Estimated by a model fitted to DFT

According to estimated r2SCAN+rVV10, the bcc V (110)/rock-salt LiF (100) interface (remark: this method failed a lab check: work of separation) has a work of separation of 0.35 J/m². At the estimated r2SCAN+rVV10 level, the tetragonal BaSe3 (001)/cubic Li3Sb (100) interface shows a work of separation of 0.98 J/m².